Estimates from a network trained on simulations for known or invented materials (not simulated directly).

## AlGa<sub>4</sub>Po<sub>10</sub>AuSe<sub>2</sub> [Pccm, No. 49]
ML-r2SCAN+rVV10 shifted to the HSE06 gap results
estimated absorption threshold measured from the band-gap energy: 0.284 eV

## FeHg<sub>2</sub>AuSe<sub>2</sub>S<sub>2</sub> [P2<sub>1</sub>/c, No. 14]
ML-r2SCAN shifted to the HSE06 gap results
estimated absorption threshold measured from the band-gap energy: 0.136 eV

## KTa<sub>2</sub>AsO<sub>7</sub> [P1, No. 1]
ML-r2SCAN shifted to the HSE06 gap results
estimated absorption threshold measured from the band-gap energy: 0.278 eV

## K<sub>2</sub>PdCl<sub>4</sub>F<sub>2</sub> [C2/m, No. 12]
ML-r2SCAN+rVV10 shifted to the HSE06 gap results
estimated absorption threshold measured from the band-gap energy: 0.557 eV

## K<sub>4</sub>V<sub>3</sub>O<sub>10</sub> [C2, No. 5]
ML-r2SCAN+U shifted to the HSE06 gap results
estimated absorption threshold measured from the band-gap energy: 0.052 eV

## CdH<sub>2</sub>P<sub>2</sub>O<sub>7</sub> [P3, No. 143]
ML-r2SCAN shifted to the HSE06 gap results
estimated absorption threshold measured from the band-gap energy: 0.778 eV

## FrAlPb<sub>2</sub>F<sub>9</sub> [I222, No. 23]
ML-r2SCAN shifted to the HSE06 gap results
estimated absorption threshold measured from the band-gap energy: 0.096 eV

## Fr<sub>2</sub>Sn<sub>7</sub>H<sub>6</sub>Ir<sub>3</sub>Pt [P1, No. 1]
ML-r2SCAN shifted to the HSE06 gap results
estimated absorption threshold measured from the band-gap energy: 0.314 eV

## C<sub>14</sub>H<sub>12</sub>CuN<sub>4</sub>O<sub>4</sub> [P2<sub>1</sub>/c, No. 14]
ML-r2SCAN+rVV10 shifted to the HSE06 gap results
estimated absorption threshold measured from the band-gap energy: 0.194 eV

## GeCN18F16 [P2/m]
ML-r2SCAN+rVV10 shifted to the HSE06 gap results
estimated absorption threshold measured from the band-gap energy: 0.131 eV

## CuFe(CN)4 [Cmcm]
ML-r2SCAN+rVV10 shifted to the HSE06 gap results
estimated absorption threshold measured from the band-gap energy: 0.128 eV

## ordered Mg<sub>0.5</sub>Cd<sub>0.5</sub>Se [Cm, No. 8]
ML-r2SCAN+rVV10 shifted to the HSE06 gap results
estimated absorption threshold measured from the band-gap energy: 0.059 eV

## TlNpH<sub>2</sub>Br<sub>8</sub> [P-1, No. 2]
ML-r2SCAN+rVV10 shifted to the HSE06 gap results
estimated absorption threshold measured from the band-gap energy: 0.160 eV

## NaAgSnCl<sub>6</sub> [P-31c, No. 163]
ML-r2SCAN+rVV10 shifted to the HSE06 gap results
estimated absorption threshold measured from the band-gap energy: 0.239 eV

## C<sub>12</sub>H<sub>8</sub>SrN<sub>4</sub>O<sub>2</sub> [P2<sub>1</sub>/c, No. 14]
ML-r2SCAN+rVV10 shifted to the HSE06 gap results
estimated absorption threshold measured from the band-gap energy: 0.066 eV

## CuZnMo<sub>2</sub>S<sub>8</sub> [P1, No. 1]
ML-r2SCAN shifted to the HSE06 gap results
estimated absorption threshold measured from the band-gap energy: 0.101 eV